ML estimates for possibly hypothetical materials (not simulated directly):

ML-r2SCAN+rVV10 run on Pnnm Pd2B(010) on R3m BaTiO3(11-20) (remark: this method failed a lab check) finished: ideal work of separation = 1.01 J/m2
ML-r2SCAN+rVV10 run on I4/mmm Sr4As2O(001) covered by P63mc CdSe(10-10) (remark: this method failed a lab check) finished: ideal work of separation = 0.85 J/m2
ML-r2SCAN+rVV10 run on Fd-3m Si(100) covered by I41/amd Zr9S2(101), coincidence cell 2 (remark: this method failed a lab check) finished: ideal work of separation = 3.47 J/m2
ML-r2SCAN+rVV10 run on P4/nmm Bi2OS2(001) covered by R-3m Bi2Te3(0001) (remark: this method failed a lab check) finished: ideal work of separation = 0.34 J/m2
ML-r2SCAN+rVV10 run on P-4m2 AlInAs2(100) [zincblende (110)] covered by Pm-3m Fe4N(110) (remark: this method failed a lab check) finished: ideal work of separation = 2.32 J/m2
ML-r2SCAN+rVV10 run on Pnma SrV2O6(001) covered by I-4 ZnGa2S4(100) (remark: this method failed a lab check) finished: ideal work of separation = 0.34 J/m2
ML-r2SCAN+rVV10 run on Fm-3m Au(111) covered by P63/mcm Ti5Si3(10-10) (remark: this method failed a lab check) finished: ideal work of separation = 3.75 J/m2
ML-r2SCAN+rVV10 run on C2/c LuNbO4(010) covered by Fm-3m MgS(100) (remark: this method failed a lab check) finished: ideal work of separation = 0.99 J/m2
ML-r2SCAN+rVV10 run on P63/mmc CaIn2P2(10-10) covered by P42/mnm IrO2(100), coincidence cell 2 (remark: this method failed a lab check) finished: ideal work of separation = 1.61 J/m2
ML-r2SCAN+rVV10 run on R3m GeTe(11-20) covered by P63/mmc Nb2GaC(10-10) (remark: this method failed a lab check) finished: ideal work of separation = 1.18 J/m2
ML-r2SCAN+rVV10 run on Pm-3m TlCl(110) covered by F-43m TiCoSb(110) (remark: this method failed a lab check) finished: ideal work of separation = 1.26 J/m2
ML-r2SCAN+rVV10 run on Pm-3m VTc(100) on Pm-3m SrZrO3(100), fit 2 (remark: this method failed a lab check) finished: ideal work of separation = 2.51 J/m2
ML-r2SCAN+rVV10 run on Fm-3m Pt(100) on P63/mmc GaS(0001) (remark: this method failed a lab check) finished: ideal work of separation = 1.03 J/m2
ML-r2SCAN+rVV10 run on Fm-3m Na2O(110) covered by Fm-3m NaF(100) (remark: this method failed a lab check) finished: ideal work of separation = 0.46 J/m2
ML-r2SCAN+rVV10 run on P63/mmc MoTe2(0001) covered by F-43m CdSe(111)A, coincidence cell 2 (remark: this method failed a lab check) finished: ideal work of separation = 0.33 J/m2
ML-r2SCAN+rVV10 run on R-3c Al2O3(0001) covered by R-3m CdCN2(01-12) (remark: this method failed a lab check) finished: ideal work of separation = 1.21 J/m2